# Output of a DFT surrogate for materials that may not exist (not simulated directly)

Ba4As2O (001)/AlGaAs2 (001) [zincblende (100)] junction by ML-r²SCAN+rVV10 with HSE06 band edges -> valence band offset E_v(Ba4As2O) − E_v(AlGaAs2) 0.2 eV
Sr4As2O (001)/Lu2Sn2O7 (110) junction by ML-r²SCAN+rVV10 with HSE06 band edges -> valence band offset E_v(Sr4As2O) − E_v(Lu2Sn2O7) 3.2 eV
Pm-3m KMgF3(100) on Fd-3m ZnGa2O4(100) by ML-r²SCAN+rVV10 with HSE06 band edges -> valence band offset E_v(KMgF3) − E_v(ZnGa2O4) -1.3 eV
Cmcm CsCuO(110) on P21/c LaVO4(001) by ML-r²SCAN+rVV10 with HSE06 band edges -> valence band offset E_v(CsCuO) − E_v(LaVO4) 4.1 eV
Na2S (111)/Si (100) junction by ML-r²SCAN+rVV10 with HSE06 band edges -> valence band offset E_v(Na2S) − E_v(Si) -2.2 eV
ZnTiO3 (0001)/LiC (112) junction, lattice match 4 by ML-r²SCAN+rVV10 with HSE06 band edges -> valence band offset E_v(ZnTiO3) − E_v(LiC) -0.3 eV
AlGaAs2 (001) [zincblende (100)]/tetragonal ZrO2 (001) junction by ML-r²SCAN+rVV10 with HSE06 band edges -> valence band offset E_v(AlGaAs2) − E_v(ZrO2) 4.3 eV
Immm CsO(011) on Fm-3m CeO2(111) by ML-r²SCAN+rVV10 with HSE06 band edges -> valence band offset E_v(CsO) − E_v(CeO2) 2.1 eV